{"formula": "P4/mbm Mo₃B₂ (100) grown on Fd3̄m C (110)", "xc": "ML-r²SCAN+rVV10", "remark": "this method failed a lab check", "work of separation [J/m²]": 5.05}
{"formula": "Ibam SiSe₂ (010) grown on R3̄ Y₆WO₁₂ (101̄1), fit 2", "xc": "ML-r²SCAN+rVV10", "remark": "this method failed a lab check", "work of separation [J/m²]": 0.43}